These calculated values have been blurred a little, so none is exact.

With approximate DFT-r2SCAN, the solute segregation energy ΔE_seg referenced to a bulk-like site in Ge for Mg in place of Ge or Si at the interface of Ge on Si(111) (1.95×10¹⁴ per cm²) is 0.07 eV.
The solute segregation energy ΔE_seg referenced to a bulk-like site in Si that approximate DFT-HSE06 assigns to Bi replacing Ge or Si at the interface between Si0.5Ge0.5 and the Si(001) substrate (1.69×10¹⁴ per cm²) (remark: the alloy is an ordered stand-in) is -0.02 eV.
For interstitial O at the GaAs/Ge(001) interface (1.55×10¹⁴ per cm²) (remark: a nearly equal site gives another shift), the approximate DFT-r2SCAN solute segregation energy ΔE_seg referenced to a bulk-like site in Ge is about -0.06 eV.
As for the Fe-on-Al or Fe-on-Ga substitutional defect at the interface of AlAs on (001) GaAs (1.56×10¹⁴ per cm²), the segregation energy from bulk AlAs with approximate DFT-r2SCAN comes out at 0.0 eV.
For the segregation energy from bulk GaSb for substitutional P on the Sb site at the InAs/GaSb(001) interface (1.33×10¹⁴ per cm²), the approximate DFT-HSE06 value is -0.07 eV.
The approximate DFT-HSE06 number for the solute segregation energy ΔE_seg referenced to a bulk-like site in Ge of Pb in place of Ge or Si at the interface of Ge on Si(110) (1.59×10¹⁴ per cm²) is about -0.07 eV.
